Estimated by a model fitted to DFT

germanium, extra, interstitial K atom beside I replacing a Ge atom | ML-estimated HSE06 | stabilization energy of the pair in I_Ge(+1) + K_i(+1) + e⁻ → I_Ge–K_i(+1): 0.32 eV
diamond (C), first-neighbour pair formed by interstitial H and Bi occupying one C site | ML-HSE06 | binding energy (positive if they attract) (Bi_C(-1) + H_i(0) → Bi_C–H_i(-1)): 0.9 eV
SiGe, ordered as zinc blende (the real alloy is random), Bi_Ge-Se_Si pair | ML-estimated HSE06 (remark: shallow levels aren't counted) | transition level for +1/0 relative to the VBM: 0.91 eV
alpha-quartz SiO2 (P3221), complex of a copper interstitial and a sodium interstitial | surrogate HSE06 | binding energy (positive if they attract) (Cu_i(-1) + Na_i(-1) → Cu_i–Na_i(-2)): -0.01 eV
crystalline InGaZnO4, with Ga and Zn ordered in rows, complex of an Al_Ga substitution and magnesium substituting for gallium | ML-HSE06 | binding energy of the pair in charge state -1: 0.04 eV
BeO (P63mc), zirconium migration by the interstitial mechanism, wurtzite, charge +4 | ML-predicted r2SCAN | diffusion barrier: 2.8 eV
zinc-blende GaAs, nearest-neighbor pair of substitutional Zn on the Ga sublattice and Hf on the Ga site | estimated HSE06 | neutral complex dissociation energy: 1.67 eV
bixbyite In2O3, C on the O sublattice next to the Na_i defect | estimated HSE06 | defect-pair binding energy for C_O(+2) + Na_i(+1) + 2 e⁻ → C_O–Na_i(+1): 0.01 eV
La2O3, Nb_La with a neighbouring V_La in charge state -2, hexagonal | ML-HSE06 | diffusion barrier: 1.97 eV
rock-salt MgO, complex formed by magnesium-site aluminum and interstitial vanadium | ML-estimated HSE06 | E_bind (Al_Mg⁺¹ + vanadiumᵢ⁰ + 2 e⁻ → (Al_Mg-vanadiumᵢ)⁻¹, positive if bound): 0.78 eV
fluorite CaF2, substitutional C on the F sublattice next to a Nb atom occupying a Ca site | estimated HSE06 (remark: shallow levels aren't counted) | charge transition level (+1/0) below the conduction band minimum: 4.45 eV
rutile SnO2, nearest-neighbour pair of the Mn_i defect and the F_i defect | ML-predicted HSE06 | neutral-state association energy: 2.51 eV